Machine-learning estimates, not calculations

- ZrRu(100)/Co2Si(100) stack: ML-predicted r2SCAN+rVV10 separation work 5.4 J/m2
- Ga(001)/YB12(100) stack: ML-predicted r2SCAN+rVV10 separation work 2.1 J/m2
- TiGa3(112)/CdF2(110) stack: ML-predicted r2SCAN+rVV10 (remark: this method failed a lab check: work of separation) separation work 1.3 J/m2
- CoO(100)/SrN6(001) stack: ML-predicted r2SCAN+rVV10 separation work 0.8 J/m2